At the ML-r2SCAN with HSE06 band edges level, an aluminum atom occupying a silicon lattice site in CaO6Si2Zn [#15] (growth conditions most conducive to defect formation) (remark: further charges may be stable) shows a defect formation energy ΔH_D,q (q = +2, E_F = E_V) of 1.42 eV. At the ML-r2SCAN+rVV10 with HSE06 band edges level, a polonium monovacancy in Cd3MgPo4 [#121] (growth conditions most conducive to defect formation) (remark: further charges may be stable) shows a defect formation energy ΔH_D,q (q = +2, E_F = E_V) of 0.60 eV. According to ML-r2SCAN with HSE06 band edges, a nickel atom occupying an aluminum lattice site in aluminium arsenide (AlAs) [#216] (growth conditions most conducive to defect formation) (remark: further charges may be stable) has a defect formation energy ΔH_D,q (q = +2, E_F = E_V) of 1.97 eV. At the ML-r2SCAN+rVV10 with HSE06 band edges level, an arsenic atom occupying a selenium lattice site in strontium monoselenide (SrSe) [#225] (growth conditions most conducive to defect formation) (remark: further charges may be stable) shows a defect formation energy ΔH_D,q (q = +2, E_F = E_V) of 0.76 eV.